ML-r2SCAN gives Ba9Al2BAs6N3 (Pnma) an estimated hydrostatic deformation potential of the lowest direct gap (dE/d ln V) of 0.65 eV.
ML-r2SCAN gives TlCu2O2 (Imma) a cohesion energy of 3.73 eV per atom.
ML-r2SCAN predicts that LaZrNO2 (Cmcm) has an elastic constant C44 of 82.5 GPa.
ML-r2SCAN gives TaMnB3 (Cmcm) (remark: probably metallic, and in good metals electrons carry most of the heat) a minimum lattice thermal conductivity κ_min of 2.19 W m-1 K-1.
ML-r2SCAN+U+rVV10 predicts that GeMnI4 (C2/m) has an energy of formation including the spin-orbit interaction of -0.57 eV per atom.
ML-r2SCAN with HSE06 band edges predicts that Sn_Si in BaSiN2 (Cmce) (remark: further charges may be stable) has a (0/−1) acceptor level below the conduction band of 0.86 eV.
ML-r2SCAN gives Y2HfCr12Sn3O26 (Pmn2_1) (absolute temperature 300 K) a median heat-carrier speed of 2.84 km/s.
ML-r2SCAN+rVV10 shifted to the HSE06 gap predicts that Cs2PbBrCl3 (I4mm) has an ideal solar conversion efficiency of a 0.5 micron thick PV cell without phonon-assisted absorption of 4.3 %.
ML-r2SCAN gives MgZn4 (I4/m) a r.m.s. Fermi speed of 13.3 ×10⁵ m/s.
ML-r2SCAN+rVV10 gives a film of monoclinic CoGe(001) on C15 YNi2(110) a closest atomic contact across the interface of 2.29 Å.
ML-r2SCAN+rVV10 predicts that NbY3 (Cmcm) has a spectral reflectance R(λ) at 550 nm of 56.1 %.
ML-r2SCAN+U gives CoSn2O5 (Cmcm) a volume scaling exponent of the magnetic moment of 0.03.